Learned estimates of DFT results for known or invented materials (not calculations).

[ML-r²SCAN+rVV10 with HSE06 band edges] NbO3 (space group P21/c), C on O's site (remark: further charges may be stable): transition level above valence band (0/-1) = 2.66 eV